{"formula": "Au3Mg2Sc", "sg": "P4/mmm, tetragonal", "xc": "ML-r²SCAN", "states at the Fermi level [per eV per atom]": 0.390}
{"formula": "Pt2NiBa6", "sg": "P-31m, trigonal", "xc": "ML-r2SCAN+rVV10", "states at the Fermi level [per eV per atom]": 0.507}
{"formula": "Ag2SrO3", "sg": "Pmmn, orthorhombic", "xc": "ML-r²SCAN", "states at the Fermi level [per eV per atom]": 0.237}
{"formula": "ZrNiCuSi3", "sg": "C2/m, monoclinic", "xc": "ML-r²SCAN", "states at the Fermi level [per eV per atom]": 0.274}
{"formula": "SrCaZn2", "sg": "R3", "xc": "ML-r²SCAN", "states at the Fermi level [per eV per atom]": 0.71}
{"formula": "Al3TiBa", "sg": "I-4m2, tetragonal", "xc": "ML-r²SCAN", "states at the Fermi level [per eV per atom]": 0.511}
{"formula": "VCa2P2", "sg": "C2/m, monoclinic", "xc": "ML-r²SCAN", "states at the Fermi level [per eV per atom]": 0.252}
{"formula": "Mg2Rh", "sg": "Fm-3m, cubic", "xc": "ML-r²SCAN", "states at the Fermi level [per eV per atom]": 0.419}